The accepted ML-estimated fusion temperature of LuZnBr₅ is 740 K.

Right, the ML-estimated point of fusion of Ge₃₁H₁₇ is 357 kelvins.

As discussed, the ML-estimated melting point T_m of ErV5O14 is 992 K.

We take the ML-estimated temperature of fusion of AgSbP₂Se₆ to be 676 K.

The standard ML-estimated melting temperature of NaCl-type DySe is 2305 kelvins.